compound, space group, system, method, remark, result
PbTi2O6, P321, -, ML-DFT (r2SCAN), -, energy of formation -2.52 eV per atom
Cd2HgTe2Se, "Cmc21, no. 36", In_Cd, ML-hybrid DFT (HSE06), further charges may be stable, transition level above valence band (0/-1) 1.25 eV
Ga2AsSb (110)/TiSe interface, -, -, ML-r2SCAN with HSE06 band edges, this method failed a lab check, electron barrier 0.23 eV
VLiK2S4, "Fddd, no. 70", -, ML-r2SCAN and r2SCAN+rVV10, -, static permittivity 7.5
1L MoTe2 on a Pd (100) electrode, -, -, ML-r2SCAN+rVV10 with HSE06 band edges, this method failed a lab check, electron barrier 0.86 eV
SrCu3, R-3m, "Cu and Sr on each other's sites, charge: 0", ML-DFT (r2SCAN), -, energy to exchange two nearby atoms 2.78 eV
SrSeF6, "Fm-3m, no. 225", "(Se_F + F_Se) defect complex, charge: 0", ML-r2SCAN+rVV10, -, energy to exchange two nearby atoms 3.21 eV
AlGa2P3, "P3m1, no. 156", -, ML-r2SCANh, -, static permittivity 10.2
Mg2ZnTe3, "Cc, no. 9", T/K = 300, ML-r2SCAN+rVV10, -, isotopically pure lattice thermal conductivity 10.2 W/(m K)
Li2Sm2NbCoGe5, Pbam, -, ML-DFT (r2SCAN), -, energy of formation -0.60 eV per atom
HgCd2BeTe4, P-1, at 300 K, ML-DFT (r2SCAN), -, isotopically pure lattice thermal conductivity 1.37 W/(m K)
amorphous Y34B24Si21Al21 oxide, -, -, ML-r2SCAN+rVV10, a learned potential made the glass, formation energy -3.26 eV/atom
Zn0.75Cd0.25S0.0625Te0.9375/Zn0.5625Mg0.4375Te on ZnTe(110), -, -, ML-HSE06 with spin–orbit coupling, this method failed a lab check, electron barrier from the first layer into the second 0.44 eV
Ru3Hg4TlTmCa2, "P1, no. 1", -, ML-DFT (r2SCAN), -, energy of formation -0.24 eV per atom
Mg6TiS8, Fm-3m, -, ML-DFT (r2SCAN), without LO-TO splitting, top optical phonon 363 cm⁻¹
film of CoNi on SiO2, -, -, ML-DFT (r2SCAN), a learned potential made the glass, unrelaxed work of separation 0.83 J/m²
Sb(0001) on Mg-ended KMgF3(001) (cubic perovskite structure), -, -, ML-r2SCAN+rVV10 with HSE06 band edges, -, electron barrier 5.25 eV
rhombohedral TlBiS2 (10-14) covered by tetragonal Mo2N (101), -, -, ML-r2SCAN+rVV10 with HSE06 band edges, this method failed a lab check, electron barrier -0.28 eV
Na2Si2O5(001) surface, "P21, no. 4", -, ML-DFT (r2SCAN), -, ionization potential 5.45 eV
Sn30Fe13In21Sc14, "C2/m, no. 12", -, ML-DFT (r2SCAN), -, plasma frequency 1.86 eV
In2O3, "Ia-3, no. 206", C_O, ML-hybrid DFT (HSE06), further charges may be stable, transition level above valence band (0/-1) 2.61 eV
bilayer MnPS3, -, -, ML-r2SCAN+rVV10, this method failed a lab check, work of separation 0.247 J/m²
Au6SnZn26Al18(10-11) surface, "R32, no. 155", -, ML-DFT (r2SCAN), -, work function 4.35 eV
MgS0.9375Se0.0625/Al0.5Ga0.5As0.5P0.4375Sb0.0625 heterojunction on Si0.875Sn0.125(001), -, -, ML-HSE06 with spin–orbit coupling, this method failed a lab check, electron barrier from the first layer into the second -0.24 eV